Neural-network predictions for possibly hypothetical materials

[ML-DFT-r2SCAN] Zn3GePtRh (space group P-3m1): mean linear thermal expansion at 300 K = 14.5 ppm/K